# Neural-network predictions for known or invented materials

When Rb3Np3Ti2In3Cl24 (P-1) is calculated with ML-r2SCAN+U+rVV10, the magnetic moment per atom is 0.26 Bohr magnetons per atom.